Estimates for ideal, clean interfaces

{"formula": "Fe2B(001) (I4/mcm)/Ba2CaWO6(110) (I4/m) interface", "xc": "ML-predicted r2SCAN+rVV10", "remark": "this method failed a lab check: work of separation", "work of separation W_sep [J m-2]": 1.4}
{"formula": "GaF3(10-14) (R-3c)/B(11-20) (R-3m) interface", "xc": "ML-predicted r2SCAN+rVV10", "work of separation W_sep [J m-2]": 3.23}
{"formula": "PtSn2(111) (Fm-3m)/SnSe2(0001) (P-3m1) interface", "xc": "ML-predicted r2SCAN+rVV10", "remark": "this method failed a lab check: work of separation", "work of separation W_sep [J m-2]": 0.48}
{"formula": "SrCeN2(10-14) (R-3m)/Cu2ZnGeS4(001) (I-42m) interface", "xc": "ML-predicted r2SCAN+rVV10", "work of separation W_sep [J m-2]": 1.43}
{"formula": "YZn(110) (Pm-3m)/GaN(110) (F-43m) interface", "xc": "ML-predicted r2SCAN+rVV10", "remark": "this method failed a lab check: work of separation", "work of separation W_sep [J m-2]": 2.42}
{"formula": "TbMg(111) (Pm-3m)/LuRh2(111) (Fd-3m) interface", "xc": "ML-predicted r2SCAN+rVV10", "work of separation W_sep [J m-2]": 3.88}
{"formula": "Zr(0001)/OsB2(110) stack", "xc": "ML-predicted r2SCAN+rVV10", "remark": "this method has passed no lab check, and failed one on pairs that react", "work of separation W_sep [J m-2]": 5.07}
{"formula": "Pm-3m Cu3Au(110) on R3m NiS(11-20)", "xc": "ML-predicted r2SCAN+rVV10", "work of separation W_sep [J m-2]": 1.86}
{"formula": "PaN(111) (Fm-3m)/Hf2Si(211) (I4/mcm) interface", "xc": "ML-predicted r2SCAN+rVV10", "work of separation W_sep [J m-2]": 3.2}
{"formula": "I4/mmm MoSi2(001) on I-42d CuPN2(101)", "xc": "ML-predicted r2SCAN+rVV10", "remark": "this method failed a lab check: work of separation", "work of separation W_sep [J m-2]": 2.77}
{"formula": "MoO2(100) (P42/mnm)/BiVO4(010) (Pbcn) interface", "xc": "ML-predicted r2SCAN+rVV10", "remark": "this method failed a lab check: work of separation", "work of separation W_sep [J m-2]": 1.06}
{"formula": "Ni2Si(101) (Pnma)/BAs(110) (F-43m) interface", "xc": "ML-predicted r2SCAN+rVV10", "remark": "this method failed a lab check: work of separation", "work of separation W_sep [J m-2]": 2.11}
{"formula": "Ta2C(01-11) (P-3m1)/RuSb2(110) (Pnnm) interface", "xc": "ML-predicted r2SCAN+rVV10", "remark": "this method failed a lab check: work of separation", "work of separation W_sep [J m-2]": 2.07}
{"formula": "As2S3(010) (P21/c)/Sr3GeO(100) (Pnma) interface", "xc": "ML-predicted r2SCAN+rVV10", "work of separation W_sep [J m-2]": 1.27}
{"formula": "HfTe5(010) (Cmcm)/La2O3(0001) (P-3m1) interface", "xc": "ML-predicted r2SCAN+rVV10", "remark": "this method failed a lab check: work of separation", "work of separation W_sep [J m-2]": 0.31}
{"formula": "LaBi(100) (Fm-3m)/Nb3Se4(10-10) (P63/m) interface", "xc": "ML-predicted r2SCAN+rVV10", "work of separation W_sep [J m-2]": 1.12}
{"formula": "Ir2P(100) (Fm-3m)/K(100) (Im-3m) interface", "xc": "ML-predicted r2SCAN+rVV10", "work of separation W_sep [J m-2]": 1.64}
{"formula": "TiAl(101) on CoSi(110) (FeSi structure)", "xc": "ML-predicted r2SCAN+rVV10", "remark": "this method has passed no lab check, and failed one on pairs that react", "work of separation W_sep [J m-2]": 3.23}
{"formula": "Cu3Au(111)/Li-ended LiAlO2(101) stack", "xc": "ML-predicted r2SCAN+rVV10", "remark": "this method failed a lab check: a work of adhesion's change between two substrates", "work of separation W_sep [J m-2]": 0.64}
{"formula": "NbRu(101) (P4/mmm)/Re(10-11) (P63/mmc) interface", "xc": "ML-predicted r2SCAN+rVV10", "work of separation W_sep [J m-2]": 5.93}
{"formula": "MoO2(100) (P42/mnm)/Al4CO4(010) (Cmc21) interface", "xc": "ML-predicted r2SCAN+rVV10", "remark": "this method failed a lab check: work of separation", "work of separation W_sep [J m-2]": 1.82}
{"formula": "MoSi2(101) (I4/mmm)/Ti(0001) (P63/mmc) interface", "xc": "ML-predicted r2SCAN+rVV10", "work of separation W_sep [J m-2]": 4.54}
{"formula": "F-43m ZnS(100) on P-4m2 Ga2AsP(001) [zincblende (100)]", "xc": "ML-predicted r2SCAN+rVV10", "work of separation W_sep [J m-2]": 1.19}
{"formula": "Ni(111) (Fm-3m)/YCu5(0001) (P6/mmm) interface", "xc": "ML-predicted r2SCAN+rVV10", "work of separation W_sep [J m-2]": 3.9}